Predictions of a model fitted to DFT for possibly hypothetical materials.

We ran ML-hybrid DFT (HSE06) on FeNa3N2 (Ibam) and found that its estimated energy gap is 2.13 eV.
When Cu2TlBr2Cl (Cmcm) is calculated with ML-hybrid DFT (HSE06), the estimated energy gap is 3.14 eV.
When Mg3WN4 (Pnma) is calculated with ML-hybrid DFT (HSE06), the estimated energy gap is 4.55 eV.
When CaPbAlNbO6 (R3) is calculated with ML-hybrid DFT (HSE06), the estimated energy gap is 4.10 eV.
When KH2F3 (C2/c) is calculated with ML-hybrid DFT (HSE06), the estimated energy gap is 9.87 eV.
When Zn15Mg16RaTe32 (P-42m) is calculated with ML-HSEsol, the estimated energy gap is 2.44 eV.
We ran ML-hybrid DFT (HSE06) on YAc3P12O24 (P3m1) and found that its estimated energy gap is 4.76 eV.
When AgAc2PO2 (P63/mmc) is calculated with ML-HSEsol, the estimated energy gap is 0.87 eV.
When CuAgSb2S4 (C2/c) is calculated with ML-DD-RSH-CAM with spin-orbit coupling, the estimated energy gap is 1.88 eV.
We ran ML-hybrid DFT (HSE06) on LiHf2P3O12 (P21/c) and found that its estimated energy gap is 7.18 eV.
We ran ML-hybrid DFT (HSE06) on Mn2(CH4N2S)2(NO)4(S2O3) (P-1) and found that its estimated energy gap is 4.00 eV.
We ran ML-hybrid DFT (HSE06) on MnAgAsO4 (Pnma) and found that its estimated energy gap is 2.45 eV.